a-Si₀.₇N₀.₃O₂.₁₅–GaN interface by ML-r²SCAN with hybrid band edges (remark: a learned potential made the glass; this method failed a lab check) => conduction-edge offset (Si₀.₇N₀.₃O₂.₁₅ relative to GaN) 3.24 eV